Neural-network predictions for possibly hypothetical materials

Crystal & Symmetry & Method & Remark & Result \\
\hline
B6 Hf2 Mg1 O20 Sr6 & No. 148 & ML-r2SCANh & - & clamped-ion dielectric permittivity ε(∞) 3.05 \\
Al2 Cu1 Hf1 & No. 123 & ML-r2SCAN & - & bulk resistivity at room temperature 10.1 μΩ cm \\
Cd4 Hf3 O12 Sn1 & No. 44 & ML-r2SCAN & - & shear modulus 72 GPa \\
Rb2 Se9 Si1 Sr2 V2 & No. 8 & ML-r2SCAN+rVV10 & - & average electron effective mass 5.3 m₀ \\
Al2 Ba1 Zn2 & No. 129 & ML-r2SCAN & - & average linear thermal expansion coefficient at room temperature 17.2 ppm/K \\
La(111) on top of C-terminated ζ-Fe2N-structured W2C(110) & - & ML-r2SCAN+rVV10 & this method failed a lab check & ideal work of separation 3.25 J/m² \\
LiBF4 & P3121 & ML-r2SCAN & without LO-TO splitting & highest optical phonon frequency at Γ 1134 1/cm \\
LaScO3/La0.5Y0.5Al0.75Sc0.25O3 on K0.5Ag0.5TaO3(001) & - & an ML model of a dielectric-dependent hybrid + SOC & this method failed a lab check & electron barrier from LaScO3 into La0.5Y0.5Al0.75Sc0.25O3 0.41 eV \\